A fitted model's guesses for known or invented materials (not first-principles results):

the AuSb2/β-Ga2O3(100) interface was studied in ML-r²SCAN with HSE06 band edges (remark: this method failed a lab check), where its electron injection barrier equals 0.82 eV.
Within ML-r²SCAN with HSE06 band edges, the Cu2As/diamond(001) interface (remark: this method failed a lab check) is found to have an electron injection barrier of 4.45 eV.
Within ML-r²SCAN with HSE06 band edges, the Sc5Pb3/c-BN(110) interface (remark: this method failed a lab check) is found to have an electron injection barrier of 2.87 eV.
the ScNi/Si(111) interface, with interfacial Te was studied in ML-r²SCAN with HSE06 band edges (remark: this method failed a lab check), where its electron injection barrier equals 0.22 eV.
Within ML-r²SCAN with HSE06 band edges, the LaC2/GaN(0001) interface (remark: this method failed a lab check) is found to have an electron injection barrier of 0.40 eV.
the RhPb2/ZnS(001) interface was studied in ML-r²SCAN with HSE06 band edges (remark: this method failed a lab check), where its electron injection barrier equals 1.65 eV.
Within ML-r²SCAN with HSE06 band edges, SrVO3 on 4H-SiC(0001) (remark: this method failed a lab check) is found to have an electron injection barrier of 1.33 eV.
Within ML-r²SCAN with HSE06 band edges, the RhSn2/AlSb(001) interface (remark: this method failed a lab check) is found to have an electron injection barrier of 0.95 eV.
MgGa2 on Si(110) was studied in ML-r²SCAN with HSE06 band edges (remark: this method failed a lab check), where its electron injection barrier equals 0.61 eV.
Within ML-r²SCAN with HSE06 band edges, the Nb3Au2/GaN(10-10) interface (remark: this method failed a lab check) is found to have an electron injection barrier of 0.78 eV.
Within ML-r²SCAN with HSE06 band edges, the Hf5Sn3/ZnO(000-1) interface (remark: this method failed a lab check) is found to have an electron injection barrier of 0.11 eV.
the Hf5Sn3/N-terminated diamond(001) interface was studied in ML-r²SCAN with HSE06 band edges (remark: this method failed a lab check), where its electron injection barrier equals 3.39 eV.
Within ML-r²SCAN with HSE06 band edges, the YRh/Si(001) interface, with interfacial N (remark: this method failed a lab check) is found to have an electron injection barrier of 0.31 eV.
Within ML-r²SCAN with HSE06 band edges, the Hf5Ge3/ZnO(10-10) interface (remark: this method failed a lab check) is found to have an electron injection barrier of -0.27 eV.
Within ML-r²SCAN with HSE06 band edges, the ScNiGa2/β-Ga2O3(100) interface (remark: this method failed a lab check) is found to have an electron injection barrier of 0.00 eV.
Within ML-r²SCAN with HSE06 band edges, the TiZn3/α-Ga2O3(0001) interface (remark: this method failed a lab check) is found to have an electron injection barrier of 0.24 eV.
Within ML-r²SCAN with HSE06 band edges, the PdTe2/3C-SiC(001) interface (remark: this method failed a lab check) is found to have an electron injection barrier of 0.33 eV.
the InBi/Si(110) interface was studied in ML-r²SCAN with HSE06 band edges (remark: this method failed a lab check), where its electron injection barrier equals 0.72 eV.
Within ML-r²SCAN with HSE06 band edges, the NbZn3/Ge(001) interface (remark: this method failed a lab check) is found to have an electron injection barrier of 0.53 eV.
the BePd/Si(001) interface was studied in ML-r²SCAN with HSE06 band edges (remark: this method failed a lab check), where its electron injection barrier equals 0.59 eV.
the ZrRuSi/Ge(110) interface was studied in ML-r²SCAN with HSE06 band edges (remark: this method failed a lab check), where its electron injection barrier equals 0.46 eV.
Within ML-r²SCAN with HSE06 band edges, the ScPd2Ga/O-terminated diamond(111) interface (remark: this method failed a lab check) is found to have an electron injection barrier of 4.24 eV.
Within ML-r²SCAN with HSE06 band edges, the YRh2/Ge(111) interface (remark: this method failed a lab check) is found to have an electron injection barrier of 0.47 eV.
Within ML-r²SCAN with HSE06 band edges, the VPt/AlGaN2(000-1) interface (remark: this method failed a lab check) is found to have an electron injection barrier of 1.97 eV.